- amorphous Si94Sb6 oxide: ML-r²SCAN with HSE06's shift (remark: a learned potential made the glass; this method failed a lab check) estimated optical gap E$_{opt}$ from Tauc extrapolation 6.01 eV
- cubic CaF$_{2}$(110) on cubic BeSe(100): ML-r²SCAN+rVV10 (remark: this method failed a lab check) work of separation 1.13 J/m²
- F-43m InP(111)B on C2/c Y2SiO5(11-1): ML-r²SCAN+rVV10 (remark: this method failed a lab check) work of separation 1.01 J/m²
- Sc2Ce2B3 [C2/m], (31-1) surface: an ML model of the study of adsorption in HSE06+D4 (starting from r²SCAN's structures) energy of adsorption of oxygen from D4-corrected HSE06 -3.37 eV